Approximate values from a learned model.

EuGd2Li3S7Sb [No. 33] / ML-DFT-HSE06 / electronic permittivity: 6.23
La6MgS14Sn2 [No. 143] / ML-r2SCAN+rVV10 / mean lattice thermal conductivity with one isotope of each element at 300 K by the Boltzmann equation in r2SCAN: 1.56 W/(m K)
MoNiZr [No. 74] / ML-DFT-r2SCAN / bulk modulus: 186 GPa
cubic BaS(100) covered by cubic TiC(100) / ML-r2SCAN+rVV10 (remark: this method failed a lab check) / work of separation: 0.58 J/m²
RuSnAu [C2] / ML-DFT-r2SCAN / estimated band gap: 0.00 eV
S8ScSi2Ta [No. 119], (100) face, from the bulk band edges / ML-DFT-HSE06 / ionization energy: 6.66 eV
In8Ir2Ca [C2/m] / ML-DFT-r2SCAN / estimated band gap: 0.00 eV
Al2Ga4S9 [No. 5], (101) face / ML-DFT-r2SCAN / ionization energy: 6.45 eV